Surrogate-model predictions

## tetragonal BaMoO4(001) on top of cubic RbF(100)
ML-estimated r2SCAN+rVV10 results
work of separation: 0.53 J/m²

## monoclinic LuNbO4(010) on top of rhombohedral CaCN2(01-12)
ML-estimated r2SCAN+rVV10 results
work of separation: 0.83 J/m²

## hexagonal TaS2(0001) on top of cubic Rb2O(100)
ML-estimated r2SCAN+rVV10 results
remark: this method failed a lab check: work of separation
work of separation: 0.71 J/m²

## cubic NiMnSb(110) on top of orthorhombic Cr3C2(100)
ML-estimated r2SCAN+rVV10 results
work of separation: 3.4 J/m²

## hexagonal Cd(0001) on top of rhombohedral Ca2AsI(10-11)
ML-estimated r2SCAN+rVV10 results
remark: this method failed a lab check: work of separation
work of separation: 0.52 J/m²

## Fm-3m HfO2(110) on R-3m RbTbSe2(0001)
ML-estimated r2SCAN+rVV10 results
work of separation: 0.27 J/m²

## tetragonal CuAl2(110) on top of tetragonal Ta5Si3(110)
ML-estimated r2SCAN+rVV10 results
work of separation: 3.74 J/m²

## NiAl(110) on WO3(010) (monoclinic tungsten trioxide structure)
ML-estimated r2SCAN+rVV10 results
remark: this method failed a lab check: a work of adhesion's change between two substrates
work of separation: 1.26 J/m²

## Pnnm NiSb2(010) on P42/m PdS(110)
ML-estimated r2SCAN+rVV10 results
remark: this method failed a lab check: work of separation
work of separation: 1.04 J/m²

## cubic La(100) on top of cubic FeRh(100)
ML-estimated r2SCAN+rVV10 results
work of separation: 3.17 J/m²

## face-centered cubic Au(110) on top of cubic AlAs(100)
ML-estimated r2SCAN+rVV10 results
remark: this method failed a lab check: work of separation
work of separation: 1.96 J/m²

## cubic YSb(100) on top of hexagonal LaCu2(10-11)
ML-estimated r2SCAN+rVV10 results
work of separation: 1.42 J/m²

## body-centered cubic V(100) on top of CrB-type TaB(010)
ML-estimated r2SCAN+rVV10 results
work of separation: 5.03 J/m²

## Fm-3m Ag(110) on P-6m2 WN(10-10)
ML-estimated r2SCAN+rVV10 results
work of separation: 1.37 J/m²

## cubic PtSn2(110) on top of γ-Ni(111)
ML-estimated r2SCAN+rVV10 results
work of separation: 2.81 J/m²

## cubic Lu2Ti2O7(100) on top of orthorhombic GeAsSe(001)
ML-estimated r2SCAN+rVV10 results
work of separation: 0.31 J/m²